Surrogate-model predictions

When Al substituting for Zn immediately neighbouring the Sr-on-Zn substitution in B4 ZnO is calculated with ML-estimated HSE06, the binding energy for Al_Zn(+1) + Sr_Zn(0) → Al_Zn–Sr_Zn(+1) is 0.07 eV.

When Sn on the Ga site beside In replacing a Ga atom in zinc-blende GaAs is calculated with ML-estimated HSE06, the equilibrium binding energy at mid-gap is -0.02 eV.

We ran estimated HSE06 on a V_N vacancy next to an extra, interstitial Fe atom in wurtzite AlN in P63mc and found that its binding energy of the complex formed via v_N(-1) + Fe_i(0) → v_N–Fe_i(-1) is 2.25 eV.

We ran surrogate HSE06 on Sc at a site normally held by Zn and Sr at a site normally held by In on neighbouring sites in InGaZnO4 in P2/m (an ordered alloy) and found that its binding energy associated with Sc_Zn(+1) + Sr_In(0) → Sc_Zn–Sr_In(+1) is 0.09 eV.

When the first-neighbour pair formed by the Ag-on-Si substitution and substitutional O on the Si site in silicon is calculated with ML-HSE06, the binding energy with the Fermi level at mid-gap is 2.48 eV.

We ran ML-predicted HSE06 on Ti on the W sublattice adjacent to the Cl-on-Se substitution in 2H-WSe2 and found that its binding energy (Fermi level at mid-gap) is 1.4 eV.

When the Cu_i defect directly beside an interstitial Li atom in monoclinic HfO2 is calculated with estimated HSE06, the binding energy, neutral complex from neutral partners is 1.39 eV.

We ran ML-predicted HSE06 on an extra, interstitial cobalt atom beside sulfur replacing a nitrogen atom in h-BN and found that its fixed-charge binding energy for S_N(+1) + Co_i(0) → S_N–Co_i(+1) is 0.54 eV.